Estimates, from a fitted model

# ML-estimated workfunction [eV]; ML-estimated bulk modulus [gigapascals]; ML-estimated shear modulus G [GPa]
O2Se3 is 5.42 17.6 10
Y0.85Tb0.15 is 3.13 39.8 24
Rb2Ta2InN5 is 3.58 78 42
K4LiCd4InTe8 is 4.44 20.5 10
F is 6.54 4.01 3.5
Li2S0.7O0.3 is 4.11 47.8 40
ClSi8 is 4.69 65 41
KSmSe2 is 4.25 37.8 23